Q: What does ML-r²SCAN give for PdAl15Ag4 (#10)?
A: The plasma frequency ω_p is 6.08 eV.

Task: estimate the ML-r²SCAN result for ZrGa2Ag(010) surface (#63).
Answer: vacuum work function 4.32 eV

Task: estimate the ML-r2SCAN with HSE06's shift result for Ag39Se18S43 glass (remark: a learned potential made the glass; this method failed a lab check).
Answer: predicted optical band gap (Tauc) 0.97 eV

Task: estimate the ML-r2SCAN+rVV10 with HSE06 band edges result for SnO2(100)/RbO(001).
Answer: valence band offset ΔE_v (positive if lower in RbO) -2.58 eV

Q: What does ML-r²SCAN give for LiNbWO6 (#1)?
A: The optical permittivity ε_opt is 4.70.

Q: What does ML-r2SCAN+rVV10 with HSE06 band edges give for the Au(001)/MgGa2O4(001) interface?
A: The n-type Schottky barrier is 2.02 eV.

Q: What does ML-r2SCAN+rVV10 with HSE06 band edges give for an AlB2(0001)/Mg3Sb2(10-11) stack (remark: this method failed a lab check)?
A: The n-type Schottky barrier is 0.43 eV.

Task: estimate the ML-r²SCAN result for a dilute Pt solute in Au (Fm-3m).
Answer: heat of solution ΔH_sol from the pure element 0.05 eV

Q: What does ML-r²SCAN give for ThBi3Pd2Pt15 (P4/n)?
A: The predicted bandgap energy is 0.00 eV.

Task: estimate the ML model of a dielectric-dependent hybrid + spin-orbit coupling result for the Ba0.5Pb0.5Ti0.5Sn0.5O3/Bi0.5La0.5LuO3 heterojunction, coherently strained to (001)-oriented NdScO3 (remark: this method failed a lab check).
Answer: valence band offset ΔE_v (positive if lower in La0.5Bi0.5LuO3) -0.77 eV

Task: estimate the ML-r²SCAN result for Cs2Bi2V2WS12(11-1) surface (#15).
Answer: surface energy per unit area 0.11 J/m²

Task: estimate the ML-r²SCAN result for an isolated Ir impurity in face-centered cubic Al.
Answer: heat of solution ΔH_sol from the pure element -2.21 eV

Task: estimate the ML-r²SCAN result for ScBeAs (I4/mmm).
Answer: modulus of rigidity (G) 70 GPa

Task: estimate the ML-r²SCAN result for AgCa2O4(001) surface (#4).
Answer: surface energy per unit area 0.84 J/m²

Task: estimate the ML-HSE06 + spin-orbit coupling result for Hg0.375Cd0.25Mg0.375S/Al0.375Ga0.625Sb on InP(110) (remark: this method failed a lab check).
Answer: conduction band offset ΔE_c (positive if lower in Hg0.375Cd0.25Mg0.375S) 0.84 eV

Task: estimate the ML-r2SCAN with HSE06 band edges result for the AlN(10-10)–BaSi6 interface (remark: this method failed a lab check).
Answer: n-type Schottky barrier 2.03 eV

Q: What does ML-r²SCAN give for Mg2MoN3(010) surface (#36)?
A: The surface energy per unit area is 1.23 J/m².

Q: What does ML-r²SCAN give for WNiRh2 (#59)?
A: The modulus of rigidity (G) is 114 GPa.

Task: estimate the ML-HSE06 + spin-orbit coupling result for AlAs/In0.6875Al0.3125As on GaAs(001) (remark: this method failed a lab check).
Answer: valence band offset ΔE_v (positive if lower in In0.6875Al0.3125As) -0.63 eV

Task: estimate the ML-r²SCAN result for TiCrO(110) surface (#129).
Answer: surface energy per unit area 1.64 J/m²

Q: What does ML-r2SCAN with HSE06 band edges give for a Ti self-interstitial in ZrTiO4 (#88) (remark: further charges may be stable)?
A: The charge-state transition level (+/0) referenced to the VBM is 4.21 eV.

Task: estimate the ML-r2SCAN+rVV10 with HSE06 band edges result for the Al(111)/LiYF4(101) interface.
Answer: n-type Schottky barrier 3.21 eV

Q: What does ML-r2SCAN+rVV10 give for K2S(111) on a LaBr3(11-20) substrate (remark: this method failed a lab check)?
A: The work of separation W_sep is 0.12 J/m².

Task: estimate the ML-r2SCAN+rVV10 result for CrO3 (2L) (remark: this method failed a lab check).
Answer: ideal work of separation 0.283 J/m²